BaBe2N2(01-13) slab in P-3m1, #164
functional: ML-r2SCAN+rVV10
ionization energy: 2.15 eV

AuCu on N-terminated diamond(111)
functional: ML-r2SCAN with HSE06 band edges
remark: this method failed a lab check
n-type Schottky barrier: 0.69 eV

AgInGeS4 in I-4, #82
functional: ML-GW (G₀W₀@r2SCAN)
estimated bandgap: 2.82 eV

Tl5BiTe4 in C2/m, #12, Bi self-interstitial, in the growth environment that most promotes this defect
functional: ML-r2SCAN with HSE06 band edges
remark: further charges may be stable
formation energy with the Fermi level at midgap: 1.36 eV

monoclinic brownmillerite Ca2Co2O5 in P2/c, #13
functional: ML-HSE06
optical dielectric constant: 4.96

Sr2CaPd3O6 in Fmmm, #69, neutral Pd vacancy, Pd-rich limit
functional: ML-r²SCAN
defect formation enthalpy ΔH_f: 1.69 eV

sodium gallium hydride in R-3m, #166
functional: ML-r²SCAN
estimated bandgap: 5.06 eV

K2HgO2 (001) (I4/mmm)/AlSb (110) (F-43m) interface
functional: ML-r2SCAN+rVV10 with HSE06 band edges
E_v(K2HgO2) - E_v(AlSb): 0.16 eV

KAs3O8(010) slab in Cmcm, #63, from the bulk band edges
functional: ML-r²SCAN
ionization energy: 5.71 eV

CuAg in Cmc21, #36
functional: ML-r²SCAN
ω_p: 8.02 eV

V in P6/mmm, dilute Co solute
functional: ML-r²SCAN
enthalpy of solution from the pure element: -0.17 eV

two-layer SnSeS slab
functional: ML-r2SCAN+rVV10
remark: this method failed a lab check
reversible work of separation per unit interface area: 0.250 J/m²

CuZnRhPt in I-4m2, #119
functional: ML-r²SCAN
ω_p: 5.72 eV

PbTiO3/BiScO3 on SrSnO3(001)
functional: an ML model of a dielectric-dependent hybrid + SOC
remark: this method failed a lab check
E_v(PbTiO3) - E_v(BiScO3): 0.32 eV

melt-quenched amorphous As-Te-Se-Si (23 at.% Te, 20 at.% Se and 11 at.% Si, balance As)
functional: an ML model of a learned potential
specific mass: 4.41 g/cm3

W2MoTe6 in Cm
functional: ML-r2SCAN and r2SCAN+rVV10
static k value: 15.2

amorphous Ge33In26Te29S12
functional: ML-r²SCAN
remark: a learned potential made the glass
total dielectric constant (electronic + ionic): 29.3

a-C0.9Zr0.1O2/4H-SiC stack
functional: ML-r2SCAN with hybrid band edges
remark: a learned potential made the glass; this method failed a lab check
E_c(C0.9Zr0.1O2) - E_c(4H-SiC): 2.53 eV

BaCo2O4 in Pmmn, at 300 K
functional: ML-r2SCAN+U
κ_lat without phonon-isotope scattering: 22.2 W/m·K

MgMn2(PO4)2 in P1, #1, Mg–Mn exchange defect, charge: 0
functional: ML-r²SCAN
antisite pair formation energy (nearby sites): -0.02 eV

V3Nb6O11(10-10) slab in P-3m1, #164, from the bulk band edges
functional: ML-HSE06
ionization energy: 4.12 eV

P-4m2 AlInP2(001) [zincblende (100)] on F-43m CuBr(100)
functional: ML-r2SCAN+rVV10 with HSE06 band edges
E_v(AlInP2) - E_v(CuBr): -0.26 eV

BaZn2Hf2O7 in P31m, #157
functional: ML-r²SCAN
effective mass of electrons: 0.45 m₀

Ca5Si3 on GaN(000-1)
functional: ML-r2SCAN with HSE06 band edges
remark: this method failed a lab check
n-type Schottky barrier: 1.26 eV